formula; space group; system; functional; tensile surface stress averaged over directions [N/m]
Mn2Ru; P63/mmc; (10-11) surface; ML-r2SCAN meta-GGA; 1.07
ordered AgBSe₁.₅S₀.₅(100) surface; C2, No. 5; -; ML-r2SCAN meta-GGA; 0.68
NiPdZr(101̄0) surface; P6̄2m, No. 189; -; ML-r2SCAN meta-GGA; 1.60
Eu₂PdSi₃(111) surface; Fmmm, No. 69; -; ML-r2SCAN meta-GGA; 0.35
As₂SeY₃(010) surface; Immm, No. 71; -; ML-r2SCAN meta-GGA; 1.38
MoN₂Y(100) surface; Pnma, No. 62; -; ML-r2SCAN meta-GGA; -0.32
S₄Sc₂Zn(100) surface; I4̄, No. 82; -; ML-r2SCAN meta-GGA; 0.35
As₂NiSc(110) surface; Cmcm, No. 63; -; ML-r2SCAN meta-GGA; 1.26
NdRu2Al2C; I4/mmm; (112) surface; ML-r2SCAN meta-GGA; 1.11
VGa4; Im-3m; (110) surface; ML-r2SCAN meta-GGA; 0.12
La₆N₄P(001) surface; Pbcn, No. 60; -; ML-r2SCAN meta-GGA; 0.47
Fe₃Ru(310) surface; C2/m, No. 12; -; ML-r2SCAN meta-GGA; 2.08